| Crystal | Theory | Contact potential [eV] |
|---|---|---|
| P21/m HfTe3(001) on Im-3m W(111) | ML-r²SCAN+rVV10 | 0.67 |
| cubic LaSn₃(100) on a MAX-phase V₂GaC(0001) substrate | ML-r²SCAN+rVV10 | -0.68 |